These calculated values have been blurred a little, so none is exact.

The entry for a LaPd5/Cd2SeTe(110) Schottky contact (remark: this method failed its lab check) records the approximate r2SCAN with HSE06 band edges Schottky barrier height for holes as 1.36 eV.
For TaB2 on O-terminated diamond(001) (remark: this method failed its lab check), the Schottky barrier height for holes expected from approximate r2SCAN with HSE06 band edges is 1.29 eV.
The short answer is that the approximate r2SCAN with HSE06 band edges Schottky barrier height for holes for an Yb3Ge5/Ge(100) Schottky contact is -0.2 eV.
For the Schottky barrier height for holes for PtIn2(110) on a ZnAs(010) substrate (remark: this method failed a lab check: a barrier's change between two metals on one substrate), the approximate r2SCAN+rVV10 with HSE06 band edges value is about 0.44 eV.
The approximate r2SCAN with HSE06 band edges functional places the Schottky barrier height for holes for a MoIr3/GaN(0001) Schottky contact (remark: this method failed its lab check) at 1.78 eV.
Going by approximate r2SCAN with HSE06 band edges, the Schottky barrier height for holes for a RuAl/BAs(110) Schottky contact (remark: this method failed a lab check: a barrier's change between two contacts on one III–V crystal; this method failed a lab check: a barrier's change between two nitrides or other such compounds on Si or Ge) should be 0.8 eV.
Turning to Ti2Pd3 on SiGe(001) (remark: this method failed its lab check), the approximate r2SCAN with HSE06 band edges Schottky barrier height for holes amounts to 0.35 eV.
What does approximate r2SCAN+rVV10 with HSE06 band edges give for the Schottky barrier height for holes of YSb(100) on a Ba2PbO4(001) substrate (remark: this method failed a lab check: a barrier's change between two metals on one substrate)? 1.95 eV.
Result for ScAg on Si(110) (remark: this method failed its lab check), approximate r2SCAN with HSE06 band edges level, Schottky barrier height for holes: 1.06 eV.
The table lists the approximate r2SCAN with hybrid band edges valence-band offset ΔEv (barrier for holes) for the a-InTaO4/Si heterojunction (remark: a learned potential made the glass; this method failed its lab check) as about 3.4 eV.
As for a TiSi/Ge(100) Schottky contact, the Schottky barrier height for holes with approximate r2SCAN with HSE06 band edges comes out at about 0.0 eV.
Property: Schottky barrier height for holes; system: a TiH2/β-Ga2O3(100) Schottky contact (remark: this method failed its lab check); approximate r2SCAN with HSE06 band edges value: about 3.3 eV.
For a system consisting of monolayer BiOCl on Pt(111) (remark: this method failed a lab check: a barrier's change between two contacts, against spectra), the approximate r2SCAN+rVV10 with HSE06 band edges Schottky barrier height for holes is 2.72 eV.
The table lists the approximate r2SCAN with HSE06 band edges Schottky barrier height for holes for CaMg2 on Si(111) (remark: this method failed its lab check) as 0.88 eV.
Checked the approximate r2SCAN with hybrid band edges valence-band offset ΔEv (barrier for holes) for the a-AlNbO4/single-layer WS2 heterojunction (remark: a learned potential made the glass; this method failed its lab check) and got 3.55 eV.
